Estimates, from a fitted model

Each compound, then its ML-estimated coefficient of thermal conductivity [W/(m K)]
cubic Ca0.7Sr0.3F2 (Fm-3m) | 4.19
Mn3Ge2Te6 | 1.60
LiAlS2 | 10.4
ScI3 | 1.24
Ge0.05Al0.95Sb | 19.7
NaBi5S8 | 0.73
Zr0.34Ta0.66S2 | 8.4
C0.98Co0.02 | 309